Calculated results with some random noise added

Crystal & Space group & System & Functional & Result \\
\hline
HfO2 & #29 & pair made of C incorporated on the O sublattice and Zr incorporated on the Hf sublattice (C_O–Zr_Hf) & approximate HSE & binding energy (positive if they attract) (Fermi level at mid-gap) -0.05 eV \\
4H-SiC & P63mc & vacancy of C next to interstitial H & approximate HSE & binding energy (positive if they attract) (v_C(+1) + H_i(-1) → v_C–H_i(0)) 2.58 eV \\